# Neural-network predictions for real and hypothetical materials (not calculations)

When amorphous La71Hf20Si9 oxide is calculated with ML-r²SCAN+rVV10 (remark: a learned potential made the glass), the energy of formation ΔE_f is -3.69 eV per atom.

When amorphous Si67Mg28Sr5 oxynitride with 30% N is calculated with ML-DFT (r2SCAN) (remark: a learned potential made the glass), the per-atom formation energy is -2.33 eV per atom.

When the (10-12) face of ordered Ga0.25Al0.75N (P3m1, no. 156) is calculated with ML-RPBE, the RPBE-calculated hydrogen adsorption energy ΔE_H* is -0.31 eV.

When the Sm-Eu-Pt compound SmEu3Pt12 (Ccce, no. 68) is calculated with ML-DFT (r2SCAN), the modulus of elasticity in shear is 61 GPa.

When the (11-20) surface of Au2O3 (R-3c) (from the bulk band edges) is calculated with ML-DFT (r2SCAN), the valence band maximum below the vacuum level is 6.97 eV.

We ran ML-r²SCAN+rVV10 on Cd(0001)/HfO2(111) (baddeleyite type) (remark: this method failed a lab check) and found that its work of separation W_sep is 0.53 J/m2.

When the (310) surface of Y8As (I4/mmm) is calculated with ML-r²SCAN+rVV10, the surface formation energy is 1.10 J/m2.

We ran ML-r²SCAN+rVV10 with HSE06 band edges on orthorhombic PtO2(110) with a C15 LuIr2(100) overlayer (remark: this method failed a lab check) and found that its n-SBH is 0.93 eV.